| crystal | theory | remark | conduction band offset E_c(In₀.₆₈₇₅Al₀.₁₂₅Ga₀.₁₈₇₅As₀.₇₅Sb₀.₂₅) − E_c(In₀.₁₂₅Ga₀.₈₇₅As₀.₆₂₅P₀.₃₇₅) [eV] |
|---|---|---|---|
| In₀.₁₂₅Ga₀.₈₇₅As₀.₆₂₅P₀.₃₇₅/In₀.₆₈₇₅Al₀.₁₂₅Ga₀.₁₈₇₅As₀.₇₅Sb₀.₂₅ heterostructure (substrate: GaP₀.₈₇₅Sb₀.₁₂₅(001)) | ML-HSE06+SOC | this method failed a lab check | -0.56 |